Compound; Space group; Functional; Ideal solar cell efficiency η (thickness L = 0.5 μm, direct absorption) [%]
monoclinic Ni11NbO8(BO3)4; C2/c, #15; ML-r2SCAN+U shifted to the HSE06 gap; 20.5